Formula & Symmetry & Theory & Valence spin splitting [meV] \\
\hline
Tl$_{3}$VSe$_{2}$Te$_{2}$ & Fmm2 & ML-r2SCAN+SOC & 19.29 \\
CaLaZn(PO$_{4}$)F$_{4}$ & I$\bar{4}$ & ML-r2SCAN+SOC & 0.18 \\
Cs2RbZrOF5 & I4mm & ML-r2SCAN+SOC & 0.07 \\
NaCOF3 & P21/c & ML-r2SCAN+SOC & 0.00 \\
rubidium scandium tin fluoride RbScSn$_{2}$F$_{8}$ & P$\bar{1}$ & ML-r2SCAN+SOC & 0.00 \\
ordered LiGaTe$_{1.5}$Se$_{0.5}$ & C2 & ML-r2SCAN+SOC & 7.31 \\
KNa2Li3Cu6Cl12 & C2/c & ML-r2SCAN+SOC & 0.00 \\
strontium bismuth titanium oxide SrBi$_{2}$TiO$_{6}$ & R3 & ML-r2SCAN+SOC & 20.41 \\
NaSbClF$_{3}$ & Pbca & ML-r2SCAN+SOC & 0.00 \\
strontium bismuth oxide Sr$_{9}$Bi$_{4}$O$_{3}$ & I4mm & ML-r2SCAN+SOC & 0.00 \\
thallium cesium aluminum fluoride TlCs$_{2}$AlF$_{6}$ & R$\bar{3}$ & ML-r2SCAN+SOC & 0.00 \\
lanthanum gadolinium nitride LaGdN$_{2}$ & R$\bar{3}$m & ML-r2SCAN+SOC & 0.01 \\
ordered SrTe$_{0.5}$Se$_{2.5}$ & Cmm2 & ML-r2SCAN+SOC & 20.04 \\
AgGaSiS$_{4}$ & I$\bar{4}$ & ML-r2SCAN+SOC & 19.39 \\
MoSBr$_{4}$O$_{4}$ & Cc & ML-r2SCAN+SOC & 15.59 \\
Mg3Zn6In4Ga2Se18 & R3 & ML-r2SCAN+SOC & 0.00 \\
Cs7BaMg7Cu7Cl42F2 & P-1 & ML-r2SCAN+SOC & 0.00 \\
CuUO$_{2}$(TeO$_{3}$)$_{2}$ & C2/m & ML-r2SCAN+SOC & 0.00 \\
PrIn3Ga9Co3O24 & P21/c & ML-r2SCAN+SOC & 0.00 \\
Li$_{2}$RbOCl & Cmcm & ML-r2SCAN+SOC & 0.00 \\
SrCuScTe2S & Cmcm & ML-r2SCAN+SOC & 0.00 \\
K$_{2}$SiMoS$_{7}$ & P$\bar{6}$2m & ML-r2SCAN+SOC & 0.02 \\
cesium scandium fluoride Cs$_{3}$ScF$_{6}$ & Fm$\bar{3}$m & ML-r2SCAN+SOC & 0.00 \\
TiGa$_{2}$SnSb$_{2}$O$_{12}$ & I4$_{1}$/amd & ML-r2SCAN+SOC & 0.00 \\